Predictions of a model fitted to DFT for real and hypothetical materials (not simulated directly):

Q: What does ML-r2SCAN give for Zr2CoNb3Si4 [P-4m2, tetragonal]?
A: The second-order elastic constant C33 is 321 GPa.

Q: What does ML-r2SCAN give for Mg3Tc4Al2 [C2/m, monoclinic]?
A: The second-order elastic constant C33 is 190 GPa.